Estimated by a model fitted to DFT

Formula & Symmetry & System & Method & Remark & Result \\
\hline
cubic GaAs & - & P at a Ga site next to Zn replacing a Ga atom & surrogate HSE06 & shallow levels aren't counted & thermodynamic charge transition level (+1/0) from the valence band 1.12 eV \\
monoclinic HfO2 & P21/c & Y on the Hf site beside Ag substituting for Hf & surrogate HSE06 & shallow levels aren't counted & E_C − ε(+1/0) 5.29 eV \\
bixbyite In2O3 & - & Mo on In's site next to interstitial Na & estimated HSE06 & - & defect-pair binding energy for Mo_In(+1) + Na_i(+1) → Mo_In–Na_i(+2) -0.32 eV \\
wurtzite AlN & - & nearest-neighbor pair of magnesium at an aluminum site and silver at an aluminum site & ML-estimated HSE06 & shallow levels aren't counted & ε(-2/-3) − E_V 2.98 eV \\
α-quartz SiO2 & - & C_i defect in the first coordination shell of interstitial C & ML-predicted HSE06 & - & binding energy of the complex formed via C_i(0) + C_i(+1) → C_i–C_i(+1) 3.22 eV \\
alpha-SnO & - & first-neighbour pair formed by one Ge atom in place of a host Sn atom and substitutional Zn on the Sn site & estimated HSE06 & - & binding energy of the -1 complex 0.04 eV \\
Cu2O & Pn-3m & migration of interstitial Zr, cuprite, charge 0 & surrogate r2SCAN & - & rate-limiting migration barrier 0.59 eV \\
YOF & R-3m & diffusing P interstitials, q = +1, rhombohedral & ML-estimated r2SCAN & - & diffusion barrier 1.16 eV \\
α-Al2O3 & - & complex of B substituting for Al and Ta at a site normally held by Al at nearest-neighbour separation & estimated HSE06 & - & complex binding energy with E_F at mid-gap 0.68 eV \\
HfZrO4 & Pc & In_Hf-Ta_Hf complex, an ordered alloy & ML-estimated HSE06 & - & stabilization energy of the pair in In_Hf(-1) + Ta_Hf(+1) → In_Hf–Ta_Hf(0) 0.24 eV \\
4H-silicon carbide & P63mc & defect pair of a substitutional aluminum impurity at the silicon site and a vanadium interstitial & estimated HSE06 & shallow levels aren't counted & trap level Et − Ev (0/+1) 1.97 eV \\
rutile (TiO2) & - & chlorine substituting for oxygen paired with a missing titanium atom & ML-predicted HSE06 & shallow levels aren't counted & +1/0 level below the conduction band minimum 2.15 eV \\
bixbyite Y2O3 & - & Lu on the Y site paired with a Y vacancy in charge state -3 & estimated r2SCAN & - & rate-limiting migration barrier 2.91 eV \\
beta-Ga2O3 & C2/m & Ga on O's site next to Mo on Ga's site & ML-HSE06 & - & reaction energy gain for Ga_O(0) + Mo_Ga(0) → Ga_O–Mo_Ga(0) 1.72 eV \\
wurtzite GaN & P63mc & nearest-neighbor pair of a Na interstitial and Mn on the Ga site & ML-estimated HSE06 & - & charge-conserving binding energy for Mn_Ga(0) + Na_i(+1) → Mn_Ga–Na_i(+1) 0.21 eV \\
beta-Si3N4 & P63/m & Y_Si-Zn_Si pair & estimated HSE06 & - & complex binding energy with E_F at the valence band's top 1.05 eV \\
diamond cubic elemental silicon & Fd-3m, No. 227 & complex of the vanadium interstitial and the copper interstitial & ML-estimated HSE & - & pair binding energy for (Cu_i–vanadium_i)^{+} formed from Cu_i^{+} + vanadium_i^{0} (> 0 is attractive) 0.59 eV \\
GeO2 & - & +1 state of interstitial B, α-quartz & ML-predicted r2SCAN & - & diffusion barrier 1.57 eV \\
SiGe, ordered as zinc blende (the real alloy is random) & - & N_Ge-H_i complex & ML-estimated HSE06 & - & E_B (neutral) 2.28 eV \\
zinc-blende AlAs & - & Ni on Al's site next to Si on As's site & estimated HSE06 & - & charge-conserving binding energy for Ni_Al(0) + Si_As(-1) → Ni_Al–Si_As(-1) 0.27 eV \\
m-ZrO2 & - & substitutional Ga on the Zr site in the first coordination shell of S at a site normally held by O & ML-HSE06 & shallow levels aren't counted & energy of the +5/+3 transition above the valence band top 1.04 eV \\
Si2N2O & Cmc21 & Sn atom at an interstitial site in the 0 charge state, orthorhombic & ML-predicted r2SCAN & - & migration barrier 0.93 eV \\
ZnTe & F-43m & boron replacing a zinc atom paired with a zirconium atom occupying a zinc site & ML-estimated HSE06 & - & binding energy (positive if they attract) (B_Zn(+1) + Zr_Zn(+2) → B_Zn–Zr_Zn(+3)) -0.37 eV \\
BAs & - & diffusing La interstitials [+3], zinc-blende & estimated HSE06 & - & hopping barrier for long-range diffusion 2.18 eV \\